Estimated by a model fitted to DFT

compound; functional; remark; result
D03 Fe₃Si(100) on top of fcc Al(110); estimated r2SCAN+rVV10; -; ideal work of separation (W_sep) 3.75 J m⁻²
cubic NiMnSb(100) on top of tetragonal Hf₂Ge(211); estimated r2SCAN+rVV10; -; ideal work of separation (W_sep) 3.33 J m⁻²
Zr-terminated aluminium diboride-type ZrB₂(0001) covered by Rh(111); estimated r2SCAN+rVV10; this method has passed no lab check, and failed one on pairs that react; separation work 5.75 J m⁻²
monoclinic Nb₆C₅(110) on top of bcc Mo(100); estimated r2SCAN+rVV10; -; ideal work of separation (W_sep) 4.28 J m⁻²
Cu3Au(111) on Mo2C(110) (ζ-Fe2N structure); estimated r2SCAN+rVV10; this method has passed no lab check, and failed one on pairs that react; separation work 3.27 J m⁻²
cubic BeSe(110) on top of sillenite Bi₁₂SiO₂₀(110); estimated r2SCAN+rVV10; -; ideal work of separation (W_sep) 1.2 J m⁻²
P4/mmm MnPd(110) on F-43m InSb(110); estimated r2SCAN+rVV10; this method failed a lab check: work of separation; ideal work of separation (W_sep) 1.86 J m⁻²
I4/mcm CoSn2(100) on I-42d CuGaSe2(101); estimated r2SCAN+rVV10; this method failed a lab check: work of separation; ideal work of separation (W_sep) 0.88 J m⁻²
C2/c Cu6Sn5(110) on P6/mmm YSi2(10-11); estimated r2SCAN+rVV10; -; ideal work of separation (W_sep) 1.65 J m⁻²
cubic HoTl(110) on top of M'-GdTaO₄(001); estimated r2SCAN+rVV10; this method failed a lab check: work of separation; ideal work of separation (W_sep) 1.59 J m⁻²
P6/mmm NbB2(0001) on F-43m AlP(110); estimated r2SCAN+rVV10; this method failed a lab check: work of separation; ideal work of separation (W_sep) 3.09 J m⁻²
trigonal Co₂AlSi₂(011̄1) on top of orthorhombic AgCuS(010); estimated r2SCAN+rVV10; this method failed a lab check: work of separation; ideal work of separation (W_sep) 1.79 J m⁻²
tetragonal Hf₃Si₂(111) on top of tetragonal SnO₂(100); estimated r2SCAN+rVV10; this method failed a lab check: work of separation; ideal work of separation (W_sep) 4.98 J m⁻²
cubic LuS(100) on top of cubic LaPt₂(110); estimated r2SCAN+rVV10; -; ideal work of separation (W_sep) 2.24 J m⁻²
Im-3m W(100) on I4/mmm Mn3Ga(001); estimated r2SCAN+rVV10; -; ideal work of separation (W_sep) 4.66 J m⁻²
P63/mmc Nb2GaC(0001) on P63/mcm Hf5Al3N(10-10); estimated r2SCAN+rVV10; -; ideal work of separation (W_sep) 4.37 J m⁻²
cubic Fe₄N(100) on top of cubic RbF(100); estimated r2SCAN+rVV10; this method failed a lab check: work of separation; ideal work of separation (W_sep) 0.81 J m⁻²
cubic SrTl(111) on top of rhombohedral NiCl₂(0001); estimated r2SCAN+rVV10; this method failed a lab check: work of separation; ideal work of separation (W_sep) 0.51 J m⁻²
tetragonal TiAl₃(001) on top of tetragonal CuBSe₂(101); estimated r2SCAN+rVV10; this method failed a lab check: work of separation; ideal work of separation (W_sep) 2.13 J m⁻²
sillenite Bi₁₂GeO₂₀(100) on top of cubic FeSi(100); estimated r2SCAN+rVV10; -; ideal work of separation (W_sep) 1.71 J m⁻²
cubic ScSb(100) on top of β-Mo₂N(100); estimated r2SCAN+rVV10; -; ideal work of separation (W_sep) 2.26 J m⁻²
β-W(100) on top of CsCl-type TmTl(110); estimated r2SCAN+rVV10; -; ideal work of separation (W_sep) 3.25 J m⁻²
rutile-type OsO₂(110) covered by Sc(0001); estimated r2SCAN+rVV10; this method has passed no lab check, and failed one on pairs that react; separation work 5.63 J m⁻²
Pm-3m ZrRu(110) on P-62m Pd2Si(10-10); estimated r2SCAN+rVV10; -; ideal work of separation (W_sep) 3.88 J m⁻²
orthorhombic ScGe₂(021) on top of fcc Ag(110); estimated r2SCAN+rVV10; -; ideal work of separation (W_sep) 1.95 J m⁻²
rhombohedral Sb(011̄5) on top of orthorhombic FeAl₆(001); estimated r2SCAN+rVV10; -; ideal work of separation (W_sep) 1.31 J m⁻²
tetragonal ZrH₂(101) on top of hexagonal SrAg₅(101̄0); estimated r2SCAN+rVV10; -; ideal work of separation (W_sep) 1.53 J m⁻²
rutile RuO₂(100) on top of cubic Ir(100); estimated r2SCAN+rVV10; -; ideal work of separation (W_sep) 2.82 J m⁻²
tungsten carbide-type MoC(101̄0) covered by Ag(111); estimated r2SCAN+rVV10; this method has passed no lab check, and failed one on pairs that react; separation work 2.55 J m⁻²
trigonal Ti₂O(0001) on top of pyrite-type PdAs₂(111); estimated r2SCAN+rVV10; -; ideal work of separation (W_sep) 3.74 J m⁻²
fcc Cu(100) on top of cubic MgSe₂(100); estimated r2SCAN+rVV10; this method failed a lab check: work of separation; ideal work of separation (W_sep) 1.34 J m⁻²
Pm-3m LuPd(110) on Fm-3m Ir(100); estimated r2SCAN+rVV10; -; ideal work of separation (W_sep) 4.65 J m⁻²